Surrogate-model predictions

We ran ML-HSE06 hybrid DFT on a beryllium–tellurium defect pair (Be_Ga–Te_As) in ZB gallium arsenide and found that its binding energy (positive if they attract) (Be_Ga(-1) + Te_As(+1) → Be_Ga–Te_As(0)) is 0.48 eV. When a fluorine–manganese defect pair (F_O–Mn_i) in corundum (aluminum oxide) is calculated with ML-HSE06 hybrid DFT, the binding energy (positive if they attract) (Fermi level at mid-gap) is -0.24 eV. We ran surrogate HSE06 hybrid DFT on a silver–cadmium defect pair (Ag_Ga–Cd_Ga) in monoclinic gallium(III) oxide (remark: shallow levels aren't counted) and found that its transition level above valence band (-2/-3) is 2.46 eV. We ran ML-HSE06 hybrid DFT on a nitrogen–palladium defect pair (N_Si–Pd_Si) in diamond cubic silicon (remark: shallow levels aren't counted) and found that its transition level above valence band (+1/0) is 0.42 eV. When In on C's site next to interstitial Ni in 4H-SiC (P63mc) is calculated with ML-predicted HSE06 hybrid DFT, the binding energy (positive if they attract) (Fermi level at mid-gap) is 0.95 eV. When a sulfur–beryllium defect pair (S_N–Be_i) in wurtzite gallium nitride is calculated with ML-estimated HSE06 hybrid DFT, the binding energy (positive if they attract) (S_N(+1) + Be_i(+2) + 2 e⁻ → S_N–Be_i(+1)) is -0.38 eV. We ran ML-predicted HSE06 hybrid DFT on a barium–nitrogen defect pair (Ba_La–N_i) in hexagonal lanthana (P-3m1) and found that its binding energy (positive if they attract) (Ba_La(-1) + N_i(+2) → Ba_La–N_i(+1)) is 0.59 eV. When As_i diffusion in diamond-cubic carbon (Fd-3m) (1+ charge state) is calculated with ML-predicted r2SCAN meta-GGA, the migration barrier is 4.46 eV. We ran ML-HSE06 hybrid DFT on Ge on Mg's site next to Sc on Mg's site in MgO (Fm-3m) and found that its binding energy (positive if they attract) (between neutral defects) is 0.86 eV. We ran surrogate HSE06 hybrid DFT on a hafnium–chlorine defect pair (Hf_Al–Cl_i) in wurtzite aluminum nitride and found that its binding energy (positive if they attract) (Fermi level at the valence band's top) is -0.21 eV. When a beryllium–tellurium defect pair (Be_Ga–Te_P) in zinc-blende gallium phosphide (F-43m) is calculated with ML-estimated HSE06 hybrid DFT, the binding energy (positive if they attract) (Fermi level at the valence band's top) is 0.7 eV. When a carbon–sodium defect pair (C_O–Na_Zr) in monoclinic zirconium dioxide is calculated with estimated HSE06 hybrid DFT (remark: shallow levels aren't counted), the transition level above valence band (+3/+1) is 2.69 eV. We ran surrogate r2SCAN meta-GGA on oxygen-vacancy-assisted migration of oxygen-site phosphorus in tetragonal STO (I4/mcm) (1+ charge state) and found that its migration barrier is 1.27 eV. When Mg on Hf's site next to interstitial F in HfO2 (Pca21) is calculated with estimated HSE06 hybrid DFT, the binding energy (positive if they attract) (Mg_Hf(-2) + F_i(-1) → Mg_Hf–F_i(-3)) is 0.05 eV. We ran ML-predicted HSE06 hybrid DFT on Y on Zr's site next to Zn on Hf's site in HfZrO4 (Pc) (an ordered alloy) and found that its binding energy (positive if they attract) (Y_Zr(-1) + Zn_Hf(0) → Y_Zr–Zn_Hf(-1)) is 0.61 eV. When Sb migration by the interstitial mechanism in YOF (R-3m) (rhombohedral, charge -1) is calculated with estimated r2SCAN meta-GGA, the migration barrier is 1.17 eV. When a complex of a tungsten vacancy defect and interstitial vanadium in 2H-tungsten diselenide is calculated with ML-estimated HSE06 hybrid DFT (remark: shallow levels aren't counted), the transition level above valence band (-1/-2) is 1.33 eV. We ran ML-HSE06 hybrid DFT on a magnesium–magnesium defect pair (Mg_Be–Mg_Be) in wurtzite beryllium oxide (P6_3mc) and found that its binding energy (positive if they attract) (between neutral defects) is -0.07 eV. When an indium–tungsten defect pair (In_Si–W_Si) in zircon-type hafnium silicate is calculated with surrogate HSE06 hybrid DFT, the binding energy (positive if they attract) (between neutral defects) is 3.76 eV. We ran ML-predicted HSE06 hybrid DFT on a tungsten–zinc defect pair (W_Ge–Zn_Ge) in rutile germania (P4_2/mnm) and found that its binding energy (positive if they attract) (between neutral defects) is 5.96 eV. We ran ML-predicted HSE06 hybrid DFT on a gallium–phosphorus defect pair (Ga_In–P_In) in bixbyite indium(III) oxide (Ia-3) and found that its binding energy (positive if they attract) (Ga_In(0) + P_In(+2) → Ga_In–P_In(+2)) is 0.29 eV. We ran ML-predicted HSE06 hybrid DFT on P on O's site next to interstitial O in InGaZnO4 (P2/m) (an ordered alloy) (remark: shallow levels aren't counted) and found that its transition level above valence band (+3/+1) is 1.78 eV. We ran estimated r2SCAN meta-GGA on zinc-vacancy-assisted migration of zinc-site tantalum in zinc-blende ZnSe (F-43m) (1+ charge state) and found that its migration barrier is 1.75 eV. We ran ML-estimated HSE06 hybrid DFT on a barium–copper defect pair (Ba_Zn–Cu_Zn) in wurtzite zinc oxide and found that its binding energy (positive if they attract) (Ba_Zn(0) + Cu_Zn(+1) → Ba_Zn–Cu_Zn(+1)) is 0.23 eV. When oxygen-vacancy-assisted migration of oxygen-site nitrogen in garnet YAG (Ia-3d) (3+ charge state) is calculated with ML-estimated HSE06 hybrid DFT, the migration barrier is 1.41 eV. We ran surrogate HSE06 hybrid DFT on an aluminum–lutetium defect pair (Al_Zn–Lu_Zn) in zinc-blende ZnS (F-43m) (remark: shallow levels aren't counted) and found that its transition level above valence band (+2/0) is 2.81 eV. We ran ML-estimated HSE06 hybrid DFT on a hafnium–sodium defect pair (Hf_In–Na_In) in ZB indium phosphide (remark: shallow levels aren't counted) and found that its transition level above valence band (0/-1) is 0.12 eV. We ran ML-HSE06 hybrid DFT on an aluminum–vacancy defect pair (Al_Ga–Vac_Sb) in zinc-blende gallium antimonide and found that its binding energy (positive if they attract) (Al_Ga(0) + v_Sb(+1) → Al_Ga–v_Sb(+1)) is 0.22 eV. We ran surrogate HSE06 hybrid DFT on a silicon–chromium defect pair (Si_Sn–Cr_i) in rutile tin dioxide (P4_2/mnm) (remark: shallow levels aren't counted) and found that its transition level above valence band (+2/+1) is 2.45 eV.